Estimated by a model fitted to DFT

At the surrogate HSE06 level, the Be-on-In substitution paired with one N atom in place of a host O atom at nearest-neighbour distance in bixbyite In2O3 (Ia-3) (remark: shallow levels aren't counted) shows a +1/-1 level relative to the VBM of 2.4 eV. At the ML-estimated HSE06 level, Sb occupying one Al site directly beside a vacant Al site in zinc-blende AlAs (remark: shallow levels aren't counted) shows a thermodynamic charge transition level (0/-1) from the valence band of 0.91 eV. According to ML-HSE06, Pd in place of one Si atom paired with Ti in place of one Si atom in silicon (remark: shallow levels aren't counted) has a ε(+2/+1) above the valence band maximum of 0.03 eV. At the estimated HSE06 level, phosphorus on the oxygen site beside calcium substituting for zirconium in monoclinic ZrO2 (remark: shallow levels aren't counted) shows a +3/+1 charge-state transition energy above the VBM of 2.62 eV. At the ML-predicted HSE06 level, substitutional Be on the C sublattice paired with substitutional Ti on the C sublattice in diamond (remark: shallow levels aren't counted) shows a thermodynamic -1/-2 level above the valence band of 4.83 eV. At the ML-HSE06 level, an extra Li atom between lattice sites in the first coordination shell of H at an interstitial site in β-Ga2O3 (C2/m) (remark: shallow levels aren't counted) shows a ε(+2/0) − E_V of 4.06 eV. According to surrogate HSE06, the Ca_Si-Ge_Si pair in alpha-quartz SiO2 (remark: shallow levels aren't counted) has a location of ε(0/-1) above the valence band edge of 2.53 eV. At the ML-estimated HSE06 level, the Co_C substitutional defect adjacent to B at a site normally held by Si in 3C-SiC (remark: shallow levels aren't counted) shows a +1/0 ionization level above the VBM of 1.04 eV.